interface of In0.625Ga0.375As0.125P0.875 with InP0.875As0.125 on a (001) GaAs substrate
functional: ML-HSE06 + SOC
remark: this method failed a lab check
ΔEv (In0.625Ga0.375As0.125P0.875 relative to InAs0.125P0.875): -0.13 eV

K2NbTaO6 (R3)
functional: ML-r²SCAN
effective mass (holes): 4.7 mₑ

Na(110) on Mo2C(111) (ζ-Fe2N structure)
functional: ML-r²SCAN+rVV10
remark: this method failed a lab check
ideal work of separation (W_sep): 1.44 J/m^2

Sr3Ca12Y (P4/mmm, tetragonal)
functional: ML-r²SCAN
compression modulus: 16.8 GPa

IrO2 on F-terminated diamond(001)
functional: ML-r²SCAN
interfacial energy σ: -3.47 J/m^2

Ru4TaAl5 (P4/mmm, tetragonal)
functional: ML-r²SCAN
shear modulus G: 113 GPa

CsAl3Sb2Te2 (I-4m2, tetragonal)
functional: ML-r²SCAN+rVV10
shear modulus G: 22.1 GPa

KCuCdTe2 (I4/mmm, tetragonal)
functional: ML-HSE06 + SOC
electron effective mass m*: 0.246 mₑ

a-Cu38Ge34Te28
functional: ML-r²SCAN+rVV10
remark: a learned potential made the glass
Young's modulus: 45.9 GPa

Mg2Cu contact to AlGaAs2(110)
functional: ML-r²SCAN with HSE06 band edges
remark: this method failed a lab check
n-type SBH: 0.85 eV

Rb2AgNbTe4 (Fddd, orthorhombic), Vac(Ag)^{0}, Ag-rich conditions
functional: ML-r²SCAN+rVV10
ΔEf: 1.19 eV

C2/m MgMoO4(110) on I-42d CdGeAs2(110)
functional: ML-r²SCAN+rVV10 with HSE06 band edges
ΔEv (MgMoO4 relative to CdGeAs2): -3.55 eV

YRuB2 (Pnma), (201) surface
functional: ML-r²SCAN
workfunction: 3.53 eV

amorphous 75Al2O3·25Ga2O3
functional: ML-r²SCAN+rVV10
remark: a learned potential made the glass
E_form: -2.90 eV per atom

Y2Se2S (Cmcm, orthorhombic)
functional: ML-r²SCAN
effective mass (holes): 0.59 mₑ

NbTe2 contact to CdZnTe2(110)
functional: ML-r²SCAN
interfacial energy σ: 0.72 J/m^2

Rb2Ce2AgAuSe6 (P-1), (010) surface, from the bulk band edges
functional: ML-r²SCAN
ionization potential (IP): 4.26 eV

PdSn on SiGe(110)
functional: ML-r²SCAN with HSE06 band edges
remark: this method failed a lab check
n-type SBH: 0.78 eV

PbIrBr5 (C2/m, monoclinic)
functional: ML-r²SCAN
predicted bandgap energy: 1.67 eV

In0.5625Ga0.4375As/AlAs0.1875Sb0.8125 on In0.75Al0.25As(001)
functional: ML-HSE06 + SOC
remark: this method failed a lab check
ΔEc (AlAs0.1875Sb0.8125 relative to In0.5625Ga0.4375As): 1.10 eV

CrVAlC (P63mc, hexagonal)
functional: ML-GGA-PBEsol
compression modulus: 196 GPa

SrZn2Se3 (P-3m1, trigonal), Vac(Sr), growth conditions giving the lowest defect formation energy
functional: ML-r²SCAN with HSE06 band edges
remark: further charges may be stable
formation energy ΔEf with the Fermi level at the center of the bandgap: 0.03 eV

Al2O2(SnO3) (I-42d), (105) surface
functional: ML-r²SCAN
surface energy σ: 1.31 J/m^2

amorphous La0.8Ta0.2O1.7 on monolayer WSe2
functional: ML-r²SCAN with hybrid band edges
remark: a learned potential made the glass; this method failed a lab check
ΔEc (La0.8Ta0.2O1.7 relative to WSe2): 2.92 eV

Li2Cu2O3 (I4/mmm, tetragonal)
functional: ML-r²SCAN
ΔHf: -1.26 eV per atom

TlLuP2S6 (P21)
functional: ML-r²SCAN
remark: without LO-TO splitting
top zone-centre optical mode: 623 cm⁻¹

tetragonal Pb2ZrTiO6(110) [perovskite (100)]/monoclinic As2S3(010)
functional: ML-r²SCAN+rVV10 with HSE06 band edges
ΔEv (Pb2ZrTiO6 relative to As2S3): 0.64 eV

Pm-3m TbHg(110) on F-43m TiNiSn(110), fit 2
functional: ML-r²SCAN+rVV10
remark: this method failed a lab check
separation work: 2.70 J/m^2

K2NiO4 (Cmcm, orthorhombic)
functional: ML-r²SCAN+U
electron effective mass m*: 5.7 mₑ

NiAl(110)/CoSi(110) stack
functional: ML-r²SCAN+rVV10
remark: this method failed a lab check
ideal work of separation (W_sep): 2.94 J/m^2

ordered Hg0.125Cd0.875Te (F-43m, cubic), Mn(Cd), growth conditions giving the lowest defect formation energy
functional: ML-r²SCAN+rVV10 with HSE06 band edges
remark: further charges may be stable
formation energy ΔEf with the Fermi level at the center of the bandgap: 0.01 eV

Na2Au(SeO4)2·2H2O (P21/c, monoclinic), (010) facet, from the bulk band edges
functional: ML-r²SCAN
ionization potential (IP): 6.64 eV